ML-r2SCAN predicts that La3MnAl3Si2 in P-62m has a modulus of rigidity of 47.0 GPa.